Machine-learning estimates, not calculations

Within surrogate r2SCAN+rVV10, Sr-terminated SrZrO3 (010) covered by Pt (111) (remark: this method failed a lab check: a work of adhesion's change between two substrates) is found to have a work of separation of 1.22 J m-2.

Within surrogate r2SCAN+rVV10, cubic ScSe (100) on tetragonal LaOBr (001) (remark: this method failed a lab check: work of separation) is found to have a work of separation of 0.26 J m-2.

Within surrogate r2SCAN+rVV10, orthorhombic TiSi (210) on tetragonal YB4 (001) is found to have a work of separation of 3.01 J m-2.

Within surrogate r2SCAN+rVV10, C2/c Cu6Sn5(001) on P4/mmm FePt(001) is found to have a work of separation of 3.39 J m-2.

hexagonal Er (0001) on orthorhombic Ru2Si (010) was studied in surrogate r2SCAN+rVV10, where its work of separation equals 4.16 J m-2.

Within surrogate r2SCAN+rVV10, cubic KCl (110) on cubic Xe (110) is found to have a work of separation of 0.13 J m-2.

hexagonal ZrTe (10-10) on cubic Ir2P (110) was studied in surrogate r2SCAN+rVV10, where its work of separation equals 1.39 J m-2.

cubic TmIn3 (110) on tetragonal NaMgAs (001) was studied in surrogate r2SCAN+rVV10 (remark: this method failed a lab check: work of separation), where its work of separation equals 0.78 J m-2.

Within surrogate r2SCAN+rVV10, cubic LuRh2 (111) on orthorhombic Ag3Sn (100) is found to have a work of separation of 2.94 J m-2.

orthorhombic SrNbO3 (010) on hexagonal Cd (10-10) was studied in surrogate r2SCAN+rVV10, where its work of separation equals 1.14 J m-2.

tetragonal Mo5Si3 (101) on rhombohedral LaAlO3 (0001) was studied in surrogate r2SCAN+rVV10 (remark: this method failed a lab check: work of separation), where its work of separation equals 1.67 J m-2.

Within surrogate r2SCAN+rVV10, hexagonal Zr5Ge3 (10-10) on tetragonal Cs2HgO2 (110) (remark: this method failed a lab check: work of separation) is found to have a work of separation of 2.44 J m-2.

Within surrogate r2SCAN+rVV10, cubic ThO2 (111) on tetragonal CaGeN2 (110) is found to have a work of separation of 1.23 J m-2.

Within surrogate r2SCAN+rVV10, Fm-3m YSe(100) on P6/mmm ZrB2(0001) is found to have a work of separation of 3.22 J m-2.

Within surrogate r2SCAN+rVV10, cubic Rb2Se (111) on rhombohedral YOF (0001) is found to have a work of separation of 0.17 J m-2.

Within surrogate r2SCAN+rVV10, cubic TiN (100) on tetragonal AlInAs2 (100) [zincblende (110)] (remark: this method failed a lab check: work of separation) is found to have a work of separation of 0.79 J m-2.

Within surrogate r2SCAN+rVV10, cubic TbMg (111) on tetragonal TiAl3 (101) is found to have a work of separation of 2.65 J m-2.

cubic Na2Se (111) on cubic InSb (111)A was studied in surrogate r2SCAN+rVV10, where its work of separation equals 0.66 J m-2.

cubic LaSn3 (110) on hexagonal MgB2 (10-11) was studied in surrogate r2SCAN+rVV10, where its work of separation equals 1.59 J m-2.

Fd-3m Bi2Sn2O7(110) on R3m GeTe(11-20) was studied in surrogate r2SCAN+rVV10, where its work of separation equals 0.51 J m-2.

Within surrogate r2SCAN+rVV10, cubic TlBr (110) on cubic GeTe (100) is found to have a work of separation of 0.31 J m-2.

Within surrogate r2SCAN+rVV10, trigonal Sc2C (0001) on hexagonal Dy (10-10) is found to have a work of separation of 1.97 J m-2.

Within surrogate r2SCAN+rVV10, hexagonal Hf5Si3 (10-10) on cubic Ag (100) is found to have a work of separation of 2.84 J m-2.

Within surrogate r2SCAN+rVV10, Pm-3m CsCl(110) on F-43m CdS(110) is found to have a work of separation of 0.46 J m-2.